ML-r2SCAN+rVV10 predicts that Li(110) on YAlO3(010) (orthorhombic perovskite structure) (remark: this method failed a lab check) has an interfacial work of adhesion (bounded above by 2γ of the metal) of 1.22 J m⁻².

ML-r2SCAN+rVV10 gives Mo(110) on KBr(001) (rock salt structure) (remark: this method failed a lab check) an interfacial work of adhesion (bounded above by 2γ of the metal) of 0.487 J m⁻².

ML-r2SCAN+rVV10 predicts that SrO-terminated SrTiO3(001) covered by Mo(110) (remark: this method failed a lab check) has an interfacial work of adhesion (bounded above by 2γ of the metal) of 1.10 J m⁻².

ML-r2SCAN+rVV10 predicts that NiGe(210) covered by La(111) (remark: this method failed a lab check) has an interfacial work of adhesion (bounded above by 2γ of the metal) of 1.72 J m⁻².

ML-r2SCAN+rVV10 predicts that SnO2(101) covered by Nb(110) (remark: this method failed a lab check) has an interfacial work of adhesion (bounded above by 2γ of the metal) of 3.97 J m⁻².

ML-r2SCAN+rVV10 gives Mg2SiO4(100) covered by Pd(111) (remark: this method failed a lab check) an interfacial work of adhesion (bounded above by 2γ of the metal) of 1.07 J m⁻².

ML-r2SCAN+rVV10 gives Ni(001) on Pt2Si(101) (ThH2 structure) (remark: this method failed a lab check) an interfacial work of adhesion (bounded above by 2γ of the metal) of 3.34 J m⁻².

ML-r2SCAN+rVV10 predicts that PtSi(111) covered by In(101) (remark: this method failed a lab check) has an interfacial work of adhesion (bounded above by 2γ of the metal) of 1.01 J m⁻².

ML-r2SCAN+rVV10 predicts that CuAlO2(01−12) covered by Re(0001) (remark: this method failed a lab check) has an interfacial work of adhesion (bounded above by 2γ of the metal) of 1.62 J m⁻².

ML-r2SCAN+rVV10 gives VB(111) covered by Al(111) (remark: this method failed a lab check) an interfacial work of adhesion (bounded above by 2γ of the metal) of 2.04 J m⁻².

ML-r2SCAN+rVV10 gives BaF2(110) covered by CuPd(110) (remark: this method failed a lab check) an interfacial work of adhesion (bounded above by 2γ of the metal) of 0.52 J m⁻².

ML-r2SCAN+rVV10 gives Pt2Si(112) covered by Li(110) (remark: this method failed a lab check) an interfacial work of adhesion (bounded above by 2γ of the metal) of 1.12 J m⁻².

ML-r2SCAN+rVV10 predicts that C49-type TiSi2(111) covered by CuZn(110) (remark: this method failed a lab check) has an interfacial work of adhesion (bounded above by 2γ of the metal) of 2.29 J m⁻².

ML-r2SCAN+rVV10 gives PdSi(011) covered by Sb(0001) (remark: this method failed a lab check) an interfacial work of adhesion (bounded above by 2γ of the metal) of 0.60 J m⁻².

ML-r2SCAN+rVV10 predicts that corundum-type Ga2O3(01−12) covered by TiAl(101) (remark: this method failed a lab check) has an interfacial work of adhesion (bounded above by 2γ of the metal) of 2.56 J m⁻².

ML-r2SCAN+rVV10 gives CoAl(110) on Pt2Si(101) (ThH2 structure) (remark: this method failed a lab check) an interfacial work of adhesion (bounded above by 2γ of the metal) of 3.21 J m⁻².

ML-r2SCAN+rVV10 predicts that Pt-terminated PtCoO2(0001) covered by Sb(0001) (remark: this method failed a lab check) has an interfacial work of adhesion (bounded above by 2γ of the metal) of 0.63 J m⁻².

ML-r2SCAN+rVV10 gives MgWO4(−111) covered by CuZn(110) (remark: this method failed a lab check) an interfacial work of adhesion (bounded above by 2γ of the metal) of 0.61 J m⁻².

ML-r2SCAN+rVV10 predicts that Pt2Si(101) covered by Mo(110) (remark: this method failed a lab check) has an interfacial work of adhesion (bounded above by 2γ of the metal) of 3.89 J m⁻².

ML-r2SCAN+rVV10 predicts that Fe(110) on Ta2O5(111) (B-type pentoxide structure) (remark: this method failed a lab check) has an interfacial work of adhesion (bounded above by 2γ of the metal) of 1.64 J m⁻².

ML-r2SCAN+rVV10 predicts that NaF(110) covered by Li(110) (remark: this method failed a lab check) has an interfacial work of adhesion (bounded above by 2γ of the metal) of 0.66 J m⁻².

ML-r2SCAN+rVV10 gives HfN(001) covered by Pd(111) (remark: this method failed a lab check) an interfacial work of adhesion (bounded above by 2γ of the metal) of 3.81 J m⁻².

ML-r2SCAN+rVV10 gives CaTiO3(100) covered by Au(111) (remark: this method failed a lab check) an interfacial work of adhesion (bounded above by 2γ of the metal) of 0.68 J m⁻².

ML-r2SCAN+rVV10 predicts that Os(0001) on ZrO2(100) (polar orthorhombic hafnia structure) (remark: this method failed a lab check) has an interfacial work of adhesion (bounded above by 2γ of the metal) of 1.74 J m⁻².

ML-r2SCAN+rVV10 gives NaTaO3(120) covered by Bi(0001) (remark: this method failed a lab check) an interfacial work of adhesion (bounded above by 2γ of the metal) of 0.270 J m⁻².

ML-r2SCAN+rVV10 gives Ni2B(112) covered by Cu(111) (remark: this method failed a lab check) an interfacial work of adhesion (bounded above by 2γ of the metal) of 3.70 J m⁻².

ML-r2SCAN+rVV10 gives C-terminated MoC(0001) covered by Rh(001) (remark: this method failed a lab check) an interfacial work of adhesion (bounded above by 2γ of the metal) of 6.1 J m⁻².

ML-r2SCAN+rVV10 predicts that NaF(001) covered by Pb(001) (remark: this method failed a lab check) has an interfacial work of adhesion (bounded above by 2γ of the metal) of 0.228 J m⁻².

ML-r2SCAN+rVV10 predicts that B-terminated ScB2(0001) covered by Ag(111) (remark: this method failed a lab check) has an interfacial work of adhesion (bounded above by 2γ of the metal) of 2.44 J m⁻².

ML-r2SCAN+rVV10 predicts that Sc(0001) on NbC(110) (rock salt structure) (remark: this method failed a lab check) has an interfacial work of adhesion (bounded above by 2γ of the metal) of 2.90 J m⁻².

ML-r2SCAN+rVV10 predicts that Ta-terminated Ta2B(001) covered by Cd(0001) (remark: this method failed a lab check) has an interfacial work of adhesion (bounded above by 2γ of the metal) of 0.94 J m⁻².

ML-r2SCAN+rVV10 gives Ni(111) on WB(112) (α-MoB structure) (remark: this method failed a lab check) an interfacial work of adhesion (bounded above by 2γ of the metal) of 4.49 J m⁻².